an ML model of a learned potential predicts that amorphous Si13As13Te74 has a mass per unit volume of 5.11 g/cm³.